Machine-learning estimates for real and hypothetical materials (not simulated directly).

hexagonal SrCo2Zn3(20-21) (P6/mmm) was studied in ML-r²SCAN, where its workfunction equals 3.34 eV.